Machine-learning estimates, not calculations

ML-predicted HSE06 hybrid DFT gives the Cl$_{\mathrm{i}}$-N$_{\mathrm{i}}$ complex in tetragonal ZrSiO$_4$ in I4$_1$/amd, No. 141 a pairing energy (Cl$_{\mathrm{i}}^{+1}$ + N$_{\mathrm{i}}^{+3}$ -> (Cl$_{\mathrm{i}}$-N$_{\mathrm{i}}$)$^{+4}$, positive = bound) of -0.67 eV.
ML-HSE06 hybrid DFT predicts that the O$_{\mathrm{La}}$-Na$_{\mathrm{i}}$ complex in hexagonal La$_2$O$_3$ in P$\bar{3}$m1, No. 164 has a pairing energy (O$_{\mathrm{La}}^{+1}$ + Na$_{\mathrm{i}}^{+1}$ -> (O$_{\mathrm{La}}$-Na$_{\mathrm{i}}$)$^{+2}$, positive = bound) of 0.58 eV.
estimated HSE06 hybrid DFT gives Na on Si's site next to Ti on Hf's site in HfSiO4 in I41/amd a pairing energy (Na$_{\mathrm{Si}}^{-1}$ + Ti$_{\mathrm{Hf}}^{0}$ -> (Na$_{\mathrm{Si}}$-Ti$_{\mathrm{Hf}}$)$^{-1}$, positive = bound) of 1.03 eV.
ML-estimated HSE06 hybrid DFT predicts that the Sc$_{\mathrm{Hf}}$-N$_{\mathrm{i}}$ complex in monoclinic HfO$_2$ has a pairing energy (neutral defects, positive = bound) of 2.57 eV.
surrogate HSE06 hybrid DFT gives the Mn$_{\mathrm{In}}$-Ta$_{\mathrm{In}}$ complex in bixbyite In$_2$O$_3$ in Ia$\bar{3}$, No. 206 a pairing energy (Mn$_{\mathrm{In}}^{+1}$ + Ta$_{\mathrm{In}}^{+2}$ -> (Mn$_{\mathrm{In}}$-Ta$_{\mathrm{In}}$)$^{+3}$, positive = bound) of -0.47 eV.
surrogate HSE06 hybrid DFT gives the Fe$_{\mathrm{Ga}}$-Y$_{\mathrm{Ga}}$ complex in hexagonal GaN a pairing energy (Fermi energy at the conduction band edge, positive = bound) of 0.13 eV.
ML-estimated HSE06 hybrid DFT predicts that the Cl$_{\mathrm{N}}$-P$_{\mathrm{Si}}$ complex in sinoite (Si$_2$N$_2$O) has a pairing energy (neutral defects, positive = bound) of 2.22 eV.
estimated HSE06 hybrid DFT gives the Nb$_{\mathrm{Si}}$-V$_{\mathrm{Si}}$ complex in β-Si$_3$N$_4$ a pairing energy (Nb$_{\mathrm{Si}}^{+1}$ + V$_{\mathrm{Si}}^{-3}$ -> (Nb$_{\mathrm{Si}}$-V$_{\mathrm{Si}}$)$^{-2}$, positive = bound) of 2.99 eV.
ML-estimated HSE06 hybrid DFT predicts that Sb on Ga's site next to Te on As's site in zinc-blende GaAs in F-43m has a pairing energy (Sb$_{\mathrm{Ga}}^{+2}$ + Te$_{\mathrm{As}}^{+1}$ -> (Sb$_{\mathrm{Ga}}$-Te$_{\mathrm{As}}$)$^{+3}$, positive = bound) of -0.92 eV.
ML-HSE06 hybrid DFT gives the Se$_{\mathrm{N}}$-Y$_{\mathrm{Al}}$ complex in w-AlN a pairing energy (Fermi energy at mid-gap, positive = bound) of -0.02 eV.
estimated HSE06 hybrid DFT gives a defect pair of a Ni interstitial and a vanadium interstitial in 2H-MoS$_2$ in P6$_3$/mmc, No. 194 a pairing energy (neutral defects, positive = bound) of 0.35 eV.
ML-HSE06 hybrid DFT predicts that the Ga$_{\mathrm{Se}}$-Zn$_{\mathrm{W}}$ complex in 2H-WSe$_2$ has a pairing energy (Ga$_{\mathrm{Se}}^{0}$ + Zn$_{\mathrm{W}}^{0}$ -> (Ga$_{\mathrm{Se}}$-Zn$_{\mathrm{W}}$)$^{0}$, positive = bound) of 1.24 eV.